Machine-learning estimates, not calculations

* zinc-blende GaAs, In_Ga-Si_Ga pair: ML-estimated HSE06 binding energy (positive if they attract) (between neutral defects) 0.02 eV
* hexagonal GaN, Mg on Ga's site next to Nb on Ga's site: surrogate HSE06 complex binding energy with E_F at the valence band's top 0.93 eV
* 4H-silicon carbide (P63mc), defect pair of an Ag-for-C substitution and a vanadium-for-Si substitution: ML-estimated HSE06 hybrid DFT binding energy Eb for Ag_C^- + vanadium_Si^- → (Ag_C-vanadium_Si)^2- (positive = bound) 1.63 eV
* anatase TiO2, Li on Ti's site next to Mo on Ti's site: ML-HSE06 (remark: shallow levels aren't counted) energy of the +3/+2 transition above the valence band top 0.82 eV